A dilute Y solute in W [Im-3m] was studied in ML-DFT (r2SCAN), where its heat of solution with respect to the pure elemental solute equals 2.49 eV.

glassy GeSbTe (atomic ratio Ge:Sb:Te = 18:51:31) was studied in ML-r2SCAN+rVV10 (remark: a learned potential made the glass), where its energy of formation ΔE_f equals 0.09 eV/atom.